formula, space group, theory, remark, estimated band gap [eV]
AlGa2SbTe6, "P-1, triclinic", ML-GW (G0W0 from r²SCAN), -, 1.44
H22C19O5, "P-3m1, trigonal", ML-DFT-HSE06, -, 3.93
NpY2Cs2S6, "C2/m, monoclinic", ML-DFT-HSE06, -, 2.96
elpasolite GdNaCs2Cl6, -, ML-DFT-HSE06, -, 6.33
Zn4LiP3, "R-3m, rhombohedral", ML-DFT-HSE06, -, 1.17
ZrCl2, "P2/m, monoclinic", ML-HSE06+D3, -, 1.00
Gd6YMg3BO15, P63cm, ML-G0W0 with spin-orbit coupling, -, 5.62
ZnHgCuAgI6, "P-4m2, tetragonal", ML-DFT-HSE06, -, 1.92
CrNi4Y2Ge3, "Aea2, orthorhombic", ML-DFT-HSE06, -, 0.00
Al3Pa, "P6_3/mmc, hexagonal", ML-DFT-HSE06, -, 0.00
Po8AuTl3In5Sb3, R3c, ML-DD-r²SCANH with spin-orbit coupling, -, 0.38
Nb2Te5, "Pmc2_1, orthorhombic", ML-DFT-HSE06, -, 0.00
TlNHCl, "P2_1/c, monoclinic", ML-HSE06+D3, -, 2.71
KLuS2, R-3m, ML-G0W0 with spin-orbit coupling, -, 4.02
MnMoSiO6, "P312, trigonal", ML-DFT-HSE06, -, 1.66
Be10Te5Se3O2, Pmc21, ML-DFT-HSE06, -, 2.73
GeTeSe4, P21/m, ML-DFT-HSE06, -, 0.64
Ag2Ga3Pa6Pr3O25, "C2/m, monoclinic", ML-DFT-HSE06, 4f levels left out, 3.80
TaPbSrNaO6, "F-43m, cubic", ML-DFT-HSE06, -, 3.56
W2Sn2VHf3LaSe18, "P-3, trigonal", ML-DFT-HSE06, -, 0.40
Al2Li3AsS3O3, "C2/c, monoclinic", ML-GW (G0W0 from r²SCAN), -, 4.53
C9H11NO4S, "P2, monoclinic", ML-DFT-HSE06, -, 5.02
Al3GeSe2, "R3, rhombohedral", ML-DFT-HSE06, -, 0.56
Sn2HfO6, "Pmmm, orthorhombic", ML-DFT-HSE06, -, 3.41
V8Tm7RuO32, "P-1, triclinic", ML-DFT-HSE06, 4f levels left out, 2.29
GaPdS, "Pbca, orthorhombic", ML-DFT-HSE06, -, 0.41
Ga4Mg8La3BO20, "P222, orthorhombic", ML-DFT-HSE06, -, 4.93
Sc2PbSe4, "Pna2_1, orthorhombic", ML-DFT-HSE06, -, 2.08
TiCuNa2O4, "I4/mmm, tetragonal", ML-DFT-HSE06, -, 2.66
Sc2Te4SO14, "P-1, triclinic", ML-DFT-HSE06, -, 4.85
K18AsP5, P-6m2, ML-DFT-HSE06, -, 0.77
Mn5MgP5O20F5, "C2/c, monoclinic", ML-DFT-HSE06, -, 0.80